Machine-learning estimates, not calculations

Q: What does surrogate r2SCAN+rVV10 give for Rh(001) on CaF2(110) (fluorite structure) (remark: this method failed a lab check: a work of adhesion's change between two substrates)?
A: The work of separation is 0.7 J/m2.

Q: What does surrogate r2SCAN+rVV10 give for Pm-3m RuAl(100) on Cmcm Fe3Al2Si4(010)?
A: The work of separation is 6.3 J/m2.

Task: estimate the surrogate r2SCAN+rVV10 result for a film of HfW2(100) on Ar(111) (remark: this method failed a lab check: work of separation).
Answer: work of separation 0.3 J/m2

Task: estimate the surrogate r2SCAN+rVV10 result for a film of Nb3Al2C(100) on TbTe(100).
Answer: work of separation 1.7 J/m2

Q: What does surrogate r2SCAN+rVV10 give for a film of Cr2AlC(0001) on Re(10-11)?
A: The work of separation is 6.4 J/m2.

Q: What does surrogate r2SCAN+rVV10 give for Cmcm InPO4(011) on Pnma Sr2Sn(100)?
A: The work of separation is 1.8 J/m2.

Task: estimate the surrogate r2SCAN+rVV10 result for a film of Fe3Si(111) on Ca3SnO(110) (remark: this method failed a lab check: work of separation).
Answer: work of separation 1.7 J/m2

Q: What does surrogate r2SCAN+rVV10 give for a film of ZrN(100) on FePt(001)?
A: The work of separation is 2.6 J/m2.